ML-r2SCAN+rVV10 with HSE06 band edges gives the Rh (001)/ZrO2 (210) (polar orthorhombic hafnia structure) interface an n-type Schottky barrier height of 2.5 eV.